Predictions of a model fitted to DFT for real and hypothetical materials (not simulated directly):

When rhombohedral La$_{2}$ZnNiO$_{6}$ (R$\bar{3}$, #148) is calculated with ML-HSE, the predicted band gap is 2.18 eV.
We ran ML-HSE on monoclinic TlAlBr$_{4}$ (P2/c, #13) and found that its predicted band gap is 4.91 eV.
We ran ML-HSE on rhombohedral Hf$_{3}$Mg$_{3}$Ta$_{2}$Co$_{3}$Ge$_{5}$Rh$_{2}$ (R3m, #160) and found that its predicted band gap is 0.93 eV.
We ran ML-HSE on monoclinic EuLa$_{2}$Po$_{4}$ (P2/m, #10) and found that its predicted band gap is 0.88 eV.
We ran ML-HSE on V7Sn4Ir7Se7O28 (P3m1) and found that its predicted band gap is 1.41 eV.
When COClF4 (I4cm) is calculated with ML-DD-r2SCANH, the predicted band gap is 7.27 eV.
We ran ML-HSE06 with spin-orbit coupling on hexagonal LaSnO$_{3}$F (P$\bar{6}$2c, #190) and found that its predicted band gap is 4.52 eV.
When rhombohedral Mg$_{3}$Te$_{2}$Se (R$\bar{3}$m, #166) is calculated with ML-GW (G0W0 from r2SCAN), the predicted band gap is 2.43 eV.
When monoclinic Ga$_{4}$Cu$_{4}$Se$_{3}$S$_{9}$ (Pm, #6) is calculated with ML-HSE06 with spin-orbit coupling, the predicted band gap is 0.32 eV.
We ran ML-DD-r2SCANH with spin-orbit coupling on rhombohedral LaNbZn$_{2}$N$_{4}$ (R3c, #161) and found that its predicted band gap is 3.24 eV.
When trigonal BaMg$_{2}$P$_{2}$ (P$\bar{3}$m1, #164) is calculated with ML-HSE, the predicted band gap is 1.75 eV.
When Sc2Cd5Pd2Se7S (R-3m) is calculated with an ML model of an optimally tuned hybrid with spin-orbit coupling, the predicted band gap is 1.00 eV.